Estimated by a model fitted to DFT

Calculations on a defect pair of a silicon-for-aluminum substitution and a zinc-for-aluminum substitution in wurtzite AlN with surrogate HSE06 hybrid DFT yield a binding energy (positive if they attract) (between neutral defects) of 5.34 eV.